Surrogate-model predictions

ML-r2SCAN run on GaN (P63mc), Ru on interstitial sites, q = 0, wurtzite finished: diffusion barrier = 1.28 eV
estimated HSE06 run on bixbyite In2O3, W on In's site next to a vacancy of O finished: binding energy of the complex formed via W_In(+3) + v_O(+2) → W_In–v_O(+5) = -1.79 eV
ML-predicted HSE06 run on beta-Ga2O3, nearest-neighbor pair of Ti in place of one Ga atom and Ta in place of one Ga atom (remark: shallow levels aren't counted) finished: thermodynamic +1/0 level above the valence band = 3.91 eV
surrogate HSE06 run on rutile SnO2, Be_Sn-Si_Sn complex finished: stabilization energy of the pair in Be_Sn(+1) + Si_Sn(+1) → Be_Sn–Si_Sn(+2) = 0.88 eV
ML-HSE06 run on polar orthorhombic HfO2, zirconium replacing a hafnium atom beside boron in place of one hafnium atom finished: binding energy evaluated at the host's own trapped hole's level = 0.12 eV
estimated HSE06 run on rutile TiO2, Si at an O site beside S replacing an O atom finished: neutral binding energy = 0.6 eV
ML-estimated HSE06 run on diamond cubic Si (Fd-3m), K_i interstitial beside a Si vacancy finished: binding energy (positive if they attract) (v_Si(-2) + K_i(+1) → v_Si–K_i(-1)) = 1.52 eV
ML-estimated HSE06 run on β-Si3N4, Al_Si-Fe_i pair finished: association energy for Al_Si(-1) + Fe_i(0) → Al_Si–Fe_i(-1) = 0.18 eV
surrogate HSE06 run on baddeleyite (ZrO2), nearest-neighbor pair of substitutional Sn on the Zr sublattice and a Ca atom occupying a Zr site finished: binding energy (Fermi level at mid-gap) = 0.16 eV
ML-estimated HSE06 run on α-Al2O3, Mn-on-Al substitution adjacent to an interstitial O atom finished: binding energy with pair and constituents neutral = 0.84 eV
ML-estimated HSE06 run on alpha-Ge, nearest-neighbor pair of Zn replacing a Ge atom and In replacing a Ge atom finished: pair binding energy (In_Ge(-1) + Zn_Ge(-2) + 2 h⁺ → In_Ge–Zn_Ge(-1)) = 0.06 eV
surrogate HSE06 run on 4H-SiC, Sr_Si-Ni_i pair (remark: shallow levels aren't counted) finished: location of ε(0/-1) above the valence band edge = 1.46 eV
ML-estimated HSE06 run on diamond, Cr on C's site next to S on C's site finished: energy gain upon Cr_C(0) + S_C(+1) → Cr_C–S_C(+1) = 1.52 eV
ML-estimated HSE06 run on h-BN (P63/mmc), Ga at a B site next to a Sc_B substitution finished: pair binding energy (Ga_B(0) + Sc_B(-1) → Ga_B–Sc_B(-1)) = 0.47 eV
estimated HSE06 run on CdTe (F-43m), tungsten migration by the interstitial mechanism, zinc-blende, charge +1 finished: activation energy for migration = 1 eV
estimated HSE06 run on tetragonal SrTiO3, complex of a Hf atom occupying a Sr site and Se on the O site finished: binding energy in the neutral charge state = 0.32 eV